According to ML-r2SCAN+rVV10 shifted to the HSE06 gap, Hg₃Al₃Fr₃Sb₄Te₆ [R3̄, #148] has an estimated E_onset − E_g of 0.216 eV.
At the ML-r2SCAN shifted to the HSE06 gap+SOC level, ScYAg₂Te₄ [P2/c, #13] shows an estimated E_onset − E_g of 0.578 eV.
According to ML-r2SCAN+rVV10 shifted to the HSE06 gap, AcCsTeSe [P6₃mc, #186] has an estimated E_onset − E_g of 0.396 eV.
According to ML-r2SCAN shifted to the HSE06 gap, SmBaBTe₄ [Cmcm, #63] (remark: 4f levels left out) has an estimated E_onset − E_g of 0.753 eV.
At the ML-r2SCAN+rVV10 shifted to the HSE06 gap level, Pr2F5Cl [Pm] (remark: 4f levels left out) shows an estimated E_onset − E_g of 0.215 eV.
At the ML-r2SCAN shifted to the HSE06 gap+SOC level, LiFrSe [P4/nmm, #129] shows an estimated E_onset − E_g of 0.147 eV.
At the ML-r2SCAN+U shifted to the HSE06 gap level, CeRbCl₅ [C2/c, #15] shows an estimated E_onset − E_g of 0.111 eV.
According to ML-r2SCAN shifted to the HSE06 gap, Y3Ag4AsS8 [R-3m] has an estimated E_onset − E_g of 0.746 eV.
According to ML-r2SCAN+rVV10 shifted to the HSE06 gap, In₂Ag₂GeSe₆ [Cc, #9] has an estimated E_onset − E_g of 0.170 eV.
At the ML-r2SCAN+rVV10 shifted to the HSE06 gap level, K3CeLa2Se6 [C2/m] shows an estimated E_onset − E_g of 0.500 eV.
According to ML-r2SCAN shifted to the HSE06 gap, Na2Pt(CN)4Cl2 [P21/c] has an estimated E_onset − E_g of 0.194 eV.
According to ML-r2SCAN+rVV10 shifted to the HSE06 gap, ThSe₃ [P2₁/m, #11] has an estimated E_onset − E_g of 0.439 eV.
At the ML-r2SCAN shifted to the HSE06 gap level, Cs₂TeO₂H₄ [C2/m, #12] shows an estimated E_onset − E_g of 0.250 eV.
According to ML-r2SCAN shifted to the HSE06 gap, NiHAsO₄ [R3̄, #148] has an estimated E_onset − E_g of 0.617 eV.
At the ML-r2SCAN shifted to the HSE06 gap level, AlSc₄Y₇N₁₂ [Cm, #8] shows an estimated E_onset − E_g of 0.606 eV.
According to ML-r2SCAN shifted to the HSE06 gap+SOC, Rb4KI5 [I4/m] has an estimated E_onset − E_g of 0.019 eV.
At the ML-r2SCAN+rVV10 shifted to the HSE06 gap level, YTlGeCl₆ [P312, #149] shows an estimated E_onset − E_g of 0.124 eV.
At the ML-r2SCAN+rVV10 shifted to the HSE06 gap level, Si₄H₁₆Cl₂O₁₀ [P1̄, #2] shows an estimated E_onset − E_g of 0.250 eV.
At the ML-r2SCAN+U+rVV10 shifted to the HSE06 gap level, Cu₃Fe₂Mn₁₅F₄₀ [C2/c, #15] shows an estimated E_onset − E_g of 0.091 eV.
At the ML-r2SCAN+rVV10 shifted to the HSE06 gap level, I9H13Cl2CuN3 [P-1] shows an estimated E_onset − E_g of 0.075 eV.
At the ML-r2SCAN+rVV10 shifted to the HSE06 gap level, TaPb₃F₁₁ [Pnma, #62] shows an estimated E_onset − E_g of 0.116 eV.
At the ML-r2SCAN+rVV10 shifted to the HSE06 gap level, C15H16N2OMo [P21] shows an estimated E_onset − E_g of 0.029 eV.
At the ML-r2SCAN+U shifted to the HSE06 gap level, Cs2W3TaO12 [C2/m] shows an estimated E_onset − E_g of 0.210 eV.
At the ML-r2SCAN+rVV10 shifted to the HSE06 gap level, K2NpBr6 [P-31m] shows an estimated E_onset − E_g of 0.167 eV.